Values estimated by a neural network for known or invented materials (not first-principles results):

Within ML-HSE06+SOC, the junction between AlxGa1−xSb (x = 0.5625) and In0.4375Al0.5625As0.5Sb0.5, (001) orientation, at the in-plane lattice constant of AlSb (remark: this method failed a lab check) is found to have an electron barrier from the first layer into the second of -0.41 eV.

the junction between GaAs1−xPx (x = 0.5625) and In0.125Al0.375Ga0.5As0.8125Sb0.1875, (001) orientation, at the in-plane lattice constant of GaAs0.375P0.625 was studied in ML-HSE06+SOC (remark: this method failed a lab check), where its electron barrier from the first layer into the second equals -0.28 eV.